Machine-learning estimates, not calculations

Compound & Space group & System & Theory & Result \\
\hline
monoclinic HfO2 & P21/c & Sc-on-Hf substitution and one Br atom in place of a host O atom side by side & ML-HSE06 & energy released by the reaction Br_O(0) + Sc_Hf(-1) → Br_O–Sc_Hf(-1) 0.57 eV \\
alpha-Al2O3 & - & complex of In substituting for Al and a Si atom occupying an Al site & ML-estimated HSE06 & complex binding energy, In_Al(-2) + Si_Al(-1) → In_Al–Si_Al(-3) 0.89 eV \\